According to an ML model of a dielectric-dependent hybrid+SOC, Ba0.5Pb0.5TiO3/Ba0.5Sr0.5Sn0.75Ge0.25O3 on KNbO3(001) (remark: this method failed a lab check) has a valence-band offset (Ba0.5Pb0.5TiO3 minus Ba0.5Sr0.5Sn0.75Ge0.25O3) of 1.3 eV.
At the ML model of a dielectric-dependent hybrid+SOC level, the β-Al0.75In0.5Ga0.75O3–β-Al0.75Ga1.25O3 heterointerface, pseudomorphic on β-AlGaO3(−201) (remark: this method failed a lab check) shows a valence-band offset (β-Al0.75In0.5Ga0.75O3 minus β-Al0.75Ga1.25O3) of 0.5 eV.
According to an ML model of a dielectric-dependent hybrid+SOC, the CaSn0.5Ti0.5O3–Sr0.5Pb0.5Sn0.5Ge0.5O3 heterointerface, pseudomorphic on YScO3(001) (remark: this method failed a lab check) has a valence-band offset (CaSn0.5Ti0.5O3 minus Sr0.5Pb0.5Sn0.5Ge0.5O3) of -1.0 eV.
At the ML model of a dielectric-dependent hybrid+SOC level, the NaSbO3–NaTaO3 heterointerface, pseudomorphic on KTa0.25Nb0.75O3(001) (remark: this method failed a lab check) shows a valence-band offset (NaSbO3 minus NaTaO3) of -0.4 eV.
At the ML model of a dielectric-dependent hybrid+SOC level, the β-In0.25Ga1.75O3–β-Al1.25Ga0.75O3 heterointerface, pseudomorphic on β-Al0.75In0.5Ga0.75O3(010) (remark: this method failed a lab check) shows a valence-band offset (β-In0.25Ga1.75O3 minus β-Al1.25Ga0.75O3) of 0.0 eV.
At the ML model of a dielectric-dependent hybrid+SOC level, the LaAl0.25Sc0.75O3–Ba0.5Pb0.5HfO3 heterointerface, pseudomorphic on PbHfO3(001) (remark: this method failed a lab check) shows a valence-band offset (LaAl0.25Sc0.75O3 minus Ba0.5Pb0.5HfO3) of -0.4 eV.
At the ML model of a dielectric-dependent hybrid+SOC level, the β-Al1.25In0.25Ga0.5O3–β-Al1.5In0.25Ga0.25O3 heterointerface, pseudomorphic on β-Al0.5Ga1.5O3(001) (remark: this method failed a lab check) shows a valence-band offset (β-Al1.25In0.25Ga0.5O3 minus β-Al1.5In0.25Ga0.25O3) of 0.1 eV.
According to an ML model of a dielectric-dependent hybrid+SOC, the KTa0.25Sb0.75O3–KTa0.5Nb0.5O3 heterointerface, pseudomorphic on SrGeO3(001) (remark: this method failed a lab check) has a valence-band offset (KTa0.25Sb0.75O3 minus KTa0.5Nb0.5O3) of -0.5 eV.
At the ML model of a dielectric-dependent hybrid+SOC level, the PbSnO3–LaGa0.5Sc0.5O3 heterointerface, pseudomorphic on NdGaO3(001) (remark: this method failed a lab check) shows a valence-band offset (PbSnO3 minus LaGa0.5Sc0.5O3) of 0.7 eV.
According to an ML model of a dielectric-dependent hybrid+SOC, the β-Al0.75In0.5Ga0.75O3–β-Al0.25In0.25Ga1.5O3 heterointerface, pseudomorphic on β-Al0.5Ga1.5O3(001) (remark: this method failed a lab check) has a valence-band offset (β-Al0.75In0.5Ga0.75O3 minus β-Al0.25In0.25Ga1.5O3) of 0.1 eV.
According to an ML model of a dielectric-dependent hybrid+SOC, the β-Ga2O3–β-Al0.25Ga1.75O3 heterointerface, pseudomorphic on β-AlIn0.25Ga0.75O3(010) (remark: this method failed a lab check) has a valence-band offset (β-Ga2O3 minus β-Al0.25Ga1.75O3) of 0.0 eV.
At the ML model of a dielectric-dependent hybrid+SOC level, CaSnO3/Ba0.5Sr0.5Sn0.5Ti0.5O3 on SrTiO3(001) (remark: this method failed a lab check) shows a valence-band offset (CaSnO3 minus Ba0.5Sr0.5Sn0.5Ti0.5O3) of -0.4 eV.